largely disordered PtW on top of hafnium oxide | ML-r²SCAN (remark: a learned potential made the glass) | unrelaxed work of separation 2.99 J m⁻²
crystalline Zr$_3$HfN$_4$ on top of zirconia, with 2 interfacial O atoms per nm² | ML-r²SCAN (remark: a learned potential made the glass) | unrelaxed work of separation 4.36 J m⁻²
Fe$_3$Tc on top of hafnium oxide | ML-r²SCAN (remark: a learned potential made the glass) | unrelaxed work of separation 2.37 J m⁻²
Bi$_3$Ti on top of alumina | ML-r²SCAN (remark: a learned potential made the glass) | unrelaxed work of separation 0.34 J m⁻²
Ir$_3$Al on top of alumina, with 7 interfacial O atoms per nm² | ML-r²SCAN (remark: a learned potential made the glass) | unrelaxed work of separation 2.69 J m⁻²
Mo$_3$Nb on top of silica | ML-r²SCAN (remark: a learned potential made the glass) | unrelaxed work of separation 1.92 J m⁻²
crystalline lutetium on top of zirconia, with 4.5 interfacial O atoms per nm² | ML-r²SCAN (remark: a learned potential made the glass) | unrelaxed work of separation 5.40 J m⁻²
crystalline Zr3WC4 on amorphous ZrO2 with 7 O/nm² between them | ML-r²SCAN (remark: a learned potential made the glass) | unrelaxed work of separation 2.82 J m⁻²
crystalline Sb3TaN4 on amorphous ZrO2 | ML-r²SCAN (remark: a learned potential made the glass) | unrelaxed work of separation 1.22 J m⁻²
crystalline Zr$_3$Tl on top of hafnium oxide | ML-r²SCAN (remark: a learned potential made the glass) | unrelaxed work of separation 3.42 J m⁻²
crystalline Si$_3$SbN$_4$ on top of alumina | ML-r²SCAN (remark: a learned potential made the glass) | unrelaxed work of separation 1.80 J m⁻²
Fe3Cu on amorphous ZrO2 | ML-r²SCAN (remark: a learned potential made the glass) | unrelaxed work of separation 1.71 J m⁻²